6H SiC(0001)A/tetragonal MgH₂(110) stack
functional: ML-r2SCAN+rVV10 with HSE06 band edges
valence offset (film less substrate): 1.53 eV

γ-Sr₂GeSe₄(010)/hexagonal MoTe₂(0001) stack
functional: ML-r2SCAN+rVV10 with HSE06 band edges
valence offset (film less substrate): 0.10 eV

cubic ZrO₂(111)/rhombohedral RbSmO₂(101̄4) stack
functional: ML-r2SCAN+rVV10 with HSE06 band edges
remark: 4f levels left out
valence offset (film less substrate): -0.77 eV

cubic SiGe(110)/orthorhombic CdP₂(100) stack
functional: ML-r2SCAN+rVV10 with HSE06 band edges
valence offset (film less substrate): 0.93 eV

rhombohedral RbErS₂(0001)/tetragonal Pb₂ZrTiO₆(110) [perovskite (100)] stack
functional: ML-r2SCAN+rVV10 with HSE06 band edges
remark: 4f levels left out
valence offset (film less substrate): 2.00 eV

cubic ZnTe(100)/tetragonal HgCdTe₂(001) [zincblende (100)] stack
functional: ML-r2SCAN+rVV10 with HSE06 band edges
valence offset (film less substrate): 0.27 eV

tetragonal FeF₂(001)/orthorhombic Sb₂Se₃(100) stack
functional: ML-r2SCAN+rVV10 with HSE06 band edges
valence offset (film less substrate): -0.04 eV

cubic SrTiO₃(110)/PuBr3-type DyCl₃(010) stack
functional: ML-r2SCAN+rVV10 with HSE06 band edges
remark: 4f levels left out
valence offset (film less substrate): 1.23 eV

cubic BaF₂(111)/cubic InP(100) stack, fit 2
functional: ML-r2SCAN+rVV10 with HSE06 band edges
valence offset (film less substrate): -5.09 eV

rhombohedral Bi₂Se₃(0001)/orthorhombic Sr₂PdO₃(001) stack
functional: ML-r2SCAN+rVV10 with HSE06 band edges
valence offset (film less substrate): -0.34 eV

TiO₂(100) (P4₂/mnm)/orthorhombic Ca₂SiO₄(100) stack
functional: ML-r2SCAN+rVV10 with HSE06 band edges
valence offset (film less substrate): -0.67 eV

I41/amd HfSiO4(101) on F-43m GaSb(110)
functional: ML-r2SCAN+rVV10 with HSE06 band edges
valence offset (film less substrate): -3.29 eV

rhombohedral CdCN₂(011̄2)/hexagonal PbI₂(0001) [4H polytype] stack
functional: ML-r2SCAN+rVV10 with HSE06 band edges
valence offset (film less substrate): 1.14 eV

B1 MgO(100)/tetragonal Ba₂OTe(001) stack
functional: ML-r2SCAN+rVV10 with HSE06 band edges
valence offset (film less substrate): -1.72 eV

R-3m NiCl2(0001) on Pmn21 Cu2MgSiSe4(010)
functional: ML-r2SCAN+rVV10 with HSE06 band edges
valence offset (film less substrate): -2.33 eV

triclinic In₄Sn₃O₁₂(001)/rhombohedral Bi₂Se₃(0001) stack
functional: ML-r2SCAN+rVV10 with HSE06 band edges
valence offset (film less substrate): -2.06 eV

rhombohedral Ba₃Nb₂O₈(0001)/monoclinic Ta₂O₅(100) stack
functional: ML-r2SCAN+rVV10 with HSE06 band edges
valence offset (film less substrate): 0.75 eV

tetragonal Sr₂TiO₄(001)/C54 RuAl₂(001) stack
functional: ML-r2SCAN+rVV10 with HSE06 band edges
valence offset (film less substrate): -3.57 eV

tetragonal Pb₂ZrTiO₆(110) [perovskite (100)]/orthorhombic PtF₄(100) stack
functional: ML-r2SCAN+rVV10 with HSE06 band edges
valence offset (film less substrate): 1.25 eV

orthorhombic CdP₂(100)/t-HfO₂(001) stack
functional: ML-r2SCAN+rVV10 with HSE06 band edges
valence offset (film less substrate): 3.63 eV

hexagonal CdS(101̄0)/cubic CsH(111) stack
functional: ML-r2SCAN+rVV10 with HSE06 band edges
valence offset (film less substrate): -0.61 eV

tetragonal ZnP₂(001)/tetragonal CuGaSe₂(101) stack
functional: ML-r2SCAN+rVV10 with HSE06 band edges
valence offset (film less substrate): -0.14 eV

cubic Mg₂Si(110)/orthorhombic Ag₂SO₄(001) stack
functional: ML-r2SCAN+rVV10 with HSE06 band edges
valence offset (film less substrate): 2.50 eV

hexagonal CuI(101̄0)/monoclinic Zn₂V₂O₇(110) stack
functional: ML-r2SCAN+rVV10 with HSE06 band edges
valence offset (film less substrate): 2.78 eV

rhombohedral RbSmO₂(0001)/ilmenite-type CaSnO₃(0001) stack
functional: ML-r2SCAN+rVV10 with HSE06 band edges
remark: 4f levels left out
valence offset (film less substrate): 1.64 eV

Fm-3m LiCl(100) on Pnma YF3(010)
functional: ML-r2SCAN+rVV10 with HSE06 band edges
valence offset (film less substrate): 2.91 eV

cubic CsF(100)/tetragonal Ca₂ZnN₂(001) stack
functional: ML-r2SCAN+rVV10 with HSE06 band edges
valence offset (film less substrate): -5.61 eV

cubic GaN(110)/tetragonal AlInP₂(112) [zincblende (110)] stack
functional: ML-r2SCAN+rVV10 with HSE06 band edges
valence offset (film less substrate): -1.23 eV

cubic Ag₂MoO₄(110)/orthorhombic antiperovskite Ba₃GeO(010) stack, fit 2
functional: ML-r2SCAN+rVV10 with HSE06 band edges
valence offset (film less substrate): -2.29 eV

cubic RbAu(110)/cubic C(111) stack
functional: ML-r2SCAN+rVV10 with HSE06 band edges
valence offset (film less substrate): 1.24 eV

PbFCl-type LaSF(001)/Ca₃Sn₂O₇(001) (I4/mmm) stack
functional: ML-r2SCAN+rVV10 with HSE06 band edges
valence offset (film less substrate): 0.68 eV

orthorhombic SiSe₂(110)/cubic GaN(100) stack, fit 2
functional: ML-r2SCAN+rVV10 with HSE06 band edges
valence offset (film less substrate): -0.05 eV